Q: What does ML-hybrid DFT (HSE06) give for non-crystalline silicon tantalum titanium oxide (Si0.66Ta0.22Ti0.12O2.11) (remark: a learned potential made the glass)?
A: The estimated E_gap (incl. tail states) is 5.0 eV.